Estimates for ideal, clean interfaces

- P-3m1 ZrTe2(0001) on F-43m GaAs(110): ML-estimated r2SCAN+rVV10 (remark: this method failed a lab check: work of separation) work of separation 0.24 J m-2
- SrHfO3(010) (Pnma) covered by Sr2Nb5O9(001) (P4/mmm): ML-estimated r2SCAN+rVV10 (remark: this method failed a lab check: work of separation) work of separation 2.94 J m-2
- I4/mcm TiSb2(112) on P4/mmm MnIr(101): ML-estimated r2SCAN+rVV10 work of separation 2.77 J m-2
- Nd(0001) (P63/mmc) covered by MgPd(111) (Pm-3m): ML-estimated r2SCAN+rVV10 work of separation 2.6 J m-2
- YB2(10-11) (P6/mmm) covered by LaTe(100) (Fm-3m): ML-estimated r2SCAN+rVV10 work of separation 1.2 J m-2
- Rh(111) on ZnO(11−20) (wurtzite structure): ML-estimated r2SCAN+rVV10 (remark: this method failed a lab check: a work of adhesion's change between two substrates) work of separation 1.69 J m-2
- HoHg(111) (Pm-3m) covered by NbAs(101) (I41md): ML-estimated r2SCAN+rVV10 work of separation 2.74 J m-2
- TiSi2(001) (Cmcm) covered by HfRu(100) (Pm-3m): ML-estimated r2SCAN+rVV10 work of separation 4.5 J m-2
- Pbcn MgTe2O5(001) on Fddd Sc2S3(001): ML-estimated r2SCAN+rVV10 work of separation 0.81 J m-2
- P6322 Ni3N(10-11) on Ibam SiSe2(110): ML-estimated r2SCAN+rVV10 (remark: this method failed a lab check: work of separation) work of separation 1.31 J m-2
- AuZn(100) (Pm-3m) covered by Y2C3(100) (I-43d): ML-estimated r2SCAN+rVV10 work of separation 2.29 J m-2
- K2PtCl6(110) (Fm-3m) covered by YB2(10-11) (P6/mmm): ML-estimated r2SCAN+rVV10 (remark: this method failed a lab check: work of separation) work of separation 1.77 J m-2